* AsS2 (Pnnm), neutral As vacancy, As-rich: ML-DFT (r2SCAN) change in net magnetisation 1.0 μB
* hexagonal Ba<sub>2</sub>NiSi<sub>3</sub> (barium nickel silicide) (P-62m, No. 189), neutral Ni vacancy, Ni-rich: ML-DFT (r2SCAN) change in net magnetisation 0.0 μB
* VGeSi (C2/c), neutral V vacancy, V-rich: ML-DFT (r2SCAN) change in net magnetisation 0.0 μB
* tetragonal Y-Ni-Zn compound YNi<sub>4</sub>Zn<sub>2</sub> (I4/mmm, No. 139), neutral Y vacancy, Y-rich: ML-DFT (r2SCAN) change in net magnetisation 0.0 μB
* monoclinic Cu<sub>3</sub>NiO<sub>9</sub>As<sub>2</sub> (P2<sub>1</sub>/c, No. 14), neutral As vacancy, As-rich: ML-r²SCAN+U change in net magnetisation 1.1 μB
* monoclinic GeSiO<sub>3</sub> (P2<sub>1</sub>/c, No. 14), neutral Ge vacancy, Ge-rich: ML-r²SCAN+rVV10 change in net magnetisation 0.3 μB
* cubic La-Hf-Ru compound La<sub>4</sub>HfRu (F-43m, No. 216), neutral Hf vacancy, Hf-rich: ML-DFT (r2SCAN) change in net magnetisation 0.0 μB
* orthorhombic Lu<sub>2</sub>CO<sub>5</sub> (Pnma, No. 62), neutral C vacancy, C-rich: ML-DFT (r2SCAN) change in net magnetisation 0.0 μB
* hexagonal Sr<sub>3</sub>BO<sub>3</sub>As (P6<sub>3</sub>/mmc, No. 194), neutral B vacancy, B-rich: ML-DFT (r2SCAN) change in net magnetisation 1.1 μB
* TaInAu (P-62m), neutral In vacancy, In-rich: ML-DFT (r2SCAN) change in net magnetisation 0.0 μB
* cubic Hg<sub>3</sub>BeTe<sub>4</sub> (mercury beryllium telluride) (P-43m, No. 215), neutral Te vacancy, Te-rich: ML-DFT (r2SCAN) change in net magnetisation 0.0 μB
* tetragonal Pt-Ga compound PtGa<sub>4</sub> (I4<sub>1</sub>/acd, No. 142), neutral Ga vacancy, Ga-rich: ML-DFT (r2SCAN) change in net magnetisation 0.0 μB